Learned estimates of DFT results for known or invented materials.

[ML-r2SCAN and r2SCAN+rVV10] MgCsBr3 (space group P63/mmc): static dielectric constant κ = 7
[ML-DFT-r2SCAN] molybdomenite (PbSeO3): static dielectric constant κ = 32
[ML-DFT-r2SCAN] Re2O7 (space group P21/m): static dielectric constant κ = 7
[ML-r2SCAN and HSE06] ferripyrophyllite (FeSi2O6H) (space group P-1): static dielectric constant κ = 6.3
[ML-DFT-r2SCAN] NaSr3TaO6 (space group R-3c): static dielectric constant κ = 16
[ML-DFT-HSE06] AlBeScGeS6 (space group P1): static dielectric constant κ = 9
[ML-r2SCANh] Al3Be3YS9 (space group P-42m): static dielectric constant κ = 8
[ML-DFT-r2SCAN] C12H32Cl2MgN4O6 (space group P-1): static dielectric constant κ = 4.1